Estimates, from a fitted model

compound | ML-estimated volume per atom [Å³]
AgKO6P1.6V0.4 = 14.1
CuZr$_{3}$C$_{4}$IN$_{2}$Cl = 17.7
MoS$_{2}$O$_{9}$ = 13.8
Hg$_{2}$FeC$_{4}$Cl$_{2}$O$_{4}$ = 20
RbGa$_{7}$S$_{11}$ (rubidium gallium sulfide) = 23
HC$_{6}$I$_{5}$O = 23
Lu$_{3}$Sb$_{2}$Te [Immm] = 28
La$_{2}$Cu$_{7}$ intermetallic = 17.6